Estimates, from a fitted model

# ML-estimated band gap energy [electronvolts]
Cs3Bi0.5Sb1.5Br9 (P-3m1, #164) 2.44
Te0.4W0.6O3 3.06
Li3Ta3Al2O12 5.05
K2SI6 1.56
Na0.9Ag0.1Se 1.83
VIO 1.71
Mg0.4Zn0.6S 4.14
La2CoSnO6 2.17